Surrogate-model predictions

compound & system & functional & binding energy (positive if they attract) (vanadium_Si(0) + Fe_i(+1) → vanadium_Si–Fe_i(+1)) [eV] \\
\hline
4H-SiC & pair made of a vanadium atom occupying a Si lattice site and Fe in an interstitial position & ML-HSE06 & 0.96 \\